Compound	Symmetry	Method	Electron effective mass [m0]
Ca1 Cd1 Cu1 F6	No. 102	ML-r²SCAN	27
Al1 Ca2 Dy3 Fe4 O14	No. 30	ML-r²SCAN	8
Cl6 Cs1 P1	No. 216	ML-r2SCAN+rVV10	0.6
Na1 O6 Sn2 Y1	No. 5	ML-r²SCAN	0.4
As2 In1 Lu1 O8	No. 174	ML-r2SCAN+rVV10	0.4
C1 O6 V1 Y2	No. 14	ML-r2SCAN+U	4
Fr1 K1 O3 Pb1	No. 11	ML-r²SCAN	0.5
C10H12CrBi6O2PdS4	No. 2	ML-r2SCAN+rVV10	1.2